Crystal, Symmetry, Case, Functional, Remark, Result
YEr₇Si₂Ge₇C₇, P-6, -, ML-DFT (r2SCAN), -, colour CIELAB (L*) 72
LaZr₂Ge₄, Immm, -, ML-DFT (r2SCAN), -, permittivity at 633 nm (ε1) 2
MgFeHf₂O₆, P1, -, ML-r2SCAN+U, -, Debye temperature of the mean phonon frequency 665 K
Ag₂CdSnSe₂S₂, Fmm2, 300 K, ML-DFT (r2SCAN), -, lattice thermal diffusivity 0.37 mm²/s
TeO₂, Pmc2₁, "point defect v_Te, at the allowed chemical potentials that minimize its formation energy", ML-r2SCAN with HSE06 band edges, further charges may be stable, formation energy with Fermi level at valence band top (charge +1) 3.9 eV
Sc4Al3SnN3, I4/m, -, ML-DFT (r2SCAN), -, highest plasma frequency 4.1 eV
Ni₆In₂Al, C2/m, -, ML-DFT (r2SCAN), -, sunlight absorbed by an opaque piece 38 %
SrNiSn₃, Cmmm, -, ML-DFT (r2SCAN), -, interband ε2 (1.5 eV) 20
chalcopyrite ZnSiSb₂, -, (001)-oriented surface, ML-r2SCAN+rVV10, -, predicted gap at face 0.4 eV
Na₄Pr₄Te₇MoO₃₂, P-1, 300 K, ML-DFT (r2SCAN), -, isochoric heat capacity 2.3 MJ/(m³ K)
GeIBr, P3m1, -, ML-r2SCAN+rVV10, -, electron mass (in the ab plane) 0.27 m_e
Cu (001)/LaGaO₃ (010) interface, -, -, ML-r2SCAN+rVV10, this method failed a lab check, work of adhesion (at most twice the metal's surface energy) 2.0 J/m²